| Crystal | Theory | Remark | Electron barrier height [eV] |
|---|---|---|---|
| ErPt$_{2}$/Ge(110) interface | ML-r2SCAN with HSE06 band edges | this method failed a lab check; 4f levels left out | 0.55 |
| Pd$_{2}$Ge/N-terminated diamond(001) interface | ML-r2SCAN with HSE06 band edges | this method failed a lab check | 3.27 |
| Fe$_{3}$Pt/InGaAs$_{2}$(001) interface | ML-r2SCAN with HSE06 band edges | this method failed a lab check | -0.01 |
| ZrRh3 on Cd2SeTe(001) | ML-r2SCAN with HSE06 band edges | this method failed a lab check | 0.05 |